Rough figures, taken from calculations and perturbed at random.

The approximate r2SCAN (VASP, relaxed) data give the segregation energy from the bulk for the C-doped a-Ni0.50Si0.50/Si contact (sample 3, dopant on Si site 1 in plane 3, with 4 Si neighbors) as about -0.53 eV.
The approximate r2SCAN (VASP, relaxed, spin orbit: False) result for the segregation energy from the bulk of Sb_Si at the a-Ti0.50(Si,Ge)0.50/Si0.5Ge0.5 contact (sample 11, plane 2, site 1, neighbours: 3 Ge, 1 Si) is -0.80 eV.
For the segregation energy from the bulk of an amorphous Ti0.62(Si,Ge)0.38 contact on Si0.5Ge0.5 (sample 3) with Ga in place of the plane-1 Si atom at site 1 (adjacent to 3 Ti, 2 Ge and 1 Si), approximate HSE06 + spin-orbit coupling yields about -0.92 eV.
If you need the segregation energy from the bulk for the B-doped a-Ti0.33Si0.67/Si contact (sample 4, dopant on Si site 4 in plane 4, with 4 Si neighbors), approximate HSE06 + spin-orbit coupling gives about -0.29 eV.
